A fitted model's guesses (not first-principles results)

Formula  Space group  Functional  Density [g/cm3]
C2TaTb  Pnma, no. 62  ML-DFT (r2SCAN)  11